- HgSiSe [P3m1]: ML-r2SCAN with spin–orbit coupling conduction-band spin-splitting coefficient α 0.1333 eV Å